Estimated by a model fitted to DFT

Compound, Space group, Case, Theory, Remark, Result
Sc2O3, Ia-3, "W migration by the interstitial mechanism, bixbyite, charge +2", ML-predicted r²SCAN, -, migration barrier 2.32 eV
CuAu-I ordered InGaAs2, P-4m2, "Mg on In's site next to Zn on Ga's site, an ordered alloy", ML-predicted HSE, -, binding energy (positive if they attract) (Mg_In(-1) + Zn_Ga(-1) → Mg_In–Zn_Ga(-2)) -0.32 eV
2H-WSe2, -, Ag_W-Nb_W associate, surrogate HSE, -, binding energy (positive if they attract) (Ag_W(+1) + Nb_W(-1) + h⁺ → Ag_W–Nb_W(+1)) 0.5 eV
2H-WS2, -, Mo_W-Co_i associate, estimated HSE, shallow levels aren't counted, transition level above valence band (+1/0) 1.24 eV